# A fitted model's guesses for real and hypothetical materials (not calculations)

LaSn6ThSe4S4 [P23], (211) surface by an ML model of the study of adsorption in HSE06+D4 (starting from r2SCAN+rVV10's structures) -> adsorption energy of CO by HSE06+D4 -0.72 eV
Co2CrGa Heusler alloy(100) surface by an ML model of the study of adsorption in HSE06 (starting from r2SCAN+rVV10's structures) -> adsorption energy of CO by HSE06 -2.35 eV
Mo4S8Sc(0001) surface [P6_3/mmc, No. 194] by ML-RPBE -> adsorption energy of CO by RPBE -0.75 eV
Cr2SnZn(111) surface [P4/mmm, No. 123] by ML-RPBE -> adsorption energy of OOH by RPBE 2.96 eV
AlB16Cr4Mn3(0001) surface [P3m1, No. 156] by ML-RPBE -> adsorption energy of H by RPBE -0.42 eV
GaPd2Sr8(130) surface [Cm, No. 8] by an ML model of the study of adsorption in HSE06+D4 (starting from r2SCAN's structures) -> adsorption energy of H by HSE06+D4 -0.83 eV
BiO5VZn(10-2) surface [P2_1/c, No. 14] by an ML model of the study of adsorption in HSE06+D4 (starting from r2SCAN's structures) -> adsorption energy of OH by HSE06+D4 2.09 eV
Cu4GaPt4(001) surface [I4/mmm, No. 139] by ML-RPBE -> adsorption energy of OH by RPBE 0.42 eV
Al2Na3Si6Sn4(110) surface [P4_132, No. 213] by ML-RPBE -> adsorption energy of H by RPBE -0.44 eV
SrRhP [Pnma], (001) surface by ML-r²SCAN -> adsorption energy of H by r2SCAN -0.41 eV
DyLi3Mn4O12(110) surface [Im-3, No. 204] by ML-RPBE -> adsorption energy of CO by RPBE -0.71 eV
B8MoTi2V(0001) surface [R3m, No. 160] by an ML model of the study of adsorption in HSE06 (starting from r2SCAN's structures) -> adsorption energy of H by HSE06 -1.27 eV
Ag3AlGe4Sr2(101) surface [P-4m2, No. 115] by ML-RPBE -> adsorption energy of O by RPBE -0.88 eV
MnTa(100) surface [Fd-3m, No. 227] by an ML model of the study of adsorption in HSE06 (starting from r2SCAN's structures) -> adsorption energy of H by HSE06 -0.97 eV
MoSi(001) surface [C2/m, No. 12] by ML-r²SCAN -> adsorption energy of O by r2SCAN -0.78 eV
Ag3Cd3In [Ama2], (110) surface by an ML model of the study of adsorption in HSE06 (starting from r2SCAN's structures) -> adsorption energy of CO by HSE06 -0.12 eV